Estimates, from a fitted model

ML-estimated band gap [eV]
CsSn0.1Ge0.9Br3: 2.36
SrTi0.98Sc0.02O3: 3.21
MgHgTe1.2S0.8: 1.32
InMg2CaN3: 2.27
Al0.99Zn0.01Sb0.99Te0.01: 1.66
GaSiTe: 1.47
Zr0.35Ti0.65S3: 1.26
Na2GeSeO6: 4.35
CsLiBr2: 6.84
Te0.03AsS0.97: 2.17
LuKCs2Br6: 5.71
cubic La0.04Y0.96N [Fm-3m]: 1.74
Cu2GePbS4: 1.80
Tb4TiS4O4: 0.97
ZnBiCsTe3: 0.81
ZrK2Si2S7: 2.63